Surrogate-model predictions

With surrogate r2SCAN+rVV10, we obtain for Fm-3m Cu(111) on P63/mmc PdTe(10-11) a work of separation of 1.95 J/m².

With surrogate r2SCAN+rVV10, we obtain for the Gd3GaO6(110)/Zn2PN3(100) interface a work of separation of 1.41 J/m².

With surrogate r2SCAN+rVV10, we obtain for the niobium phosphide (101)/bismuth(0001) interface a work of separation of 1.06 J/m².

With surrogate r2SCAN+rVV10, we obtain for palladium(001) on a pseudobrookite-type tantalum(V) nitride (110) substrate (remark: this method failed its lab check) a work of separation of 2.16 J/m².

Calculations on the tungsten monoboride (001)/LaPt2(100) interface with surrogate r2SCAN+rVV10 yield a work of separation of 3.13 J/m².

Calculations on the titanium nitride (100)/calcium oxide (100) interface with surrogate r2SCAN+rVV10 (remark: this method failed a lab check: work of separation) yield a work of separation of 0.69 J/m².

Calculations on the ceria(111)/neodymium oxysulfide (0001) interface with surrogate r2SCAN+rVV10 yield a work of separation of 2.34 J/m².

With surrogate r2SCAN+rVV10, we obtain for the indium(110)/Ba3GeO(010) interface (remark: this method failed a lab check: work of separation) a work of separation of 0.99 J/m².

Calculations on zirconium(0001) on a Sr-terminated orthorhombic perovskite-type strontium zirconate (101) substrate with surrogate r2SCAN+rVV10 (remark: this method failed a lab check: a work of adhesion's change between two substrates) yield a work of separation of 1.53 J/m².

Calculations on P3m1 CuScS2(11-20) on P-3m1 Nd2O3(0001) with surrogate r2SCAN+rVV10 yield a work of separation of 1.13 J/m².

With surrogate r2SCAN+rVV10, we obtain for the copper(I) bromide (110)/cadmium germanium arsenide (100) interface a work of separation of 0.34 J/m².

Calculations on the molybdenum(110)/Ag2BaSnS4(001) interface with surrogate r2SCAN+rVV10 (remark: this method failed a lab check: work of separation) yield a work of separation of 2.54 J/m².

With surrogate r2SCAN+rVV10, we obtain for the barium trisulfide (100)/BaCu2S2(100) interface a work of separation of 0.92 J/m².

With surrogate r2SCAN+rVV10, we obtain for the arsenic triselenide (010)/calcium selenide (100) interface a work of separation of 0.39 J/m².

With surrogate r2SCAN+rVV10, we obtain for the MgCu2(111)/B13C2(0001) interface a work of separation of 3.32 J/m².

With surrogate r2SCAN+rVV10, we obtain for the CoPt(001)/FeAl6(100) interface a work of separation of 4.46 J/m².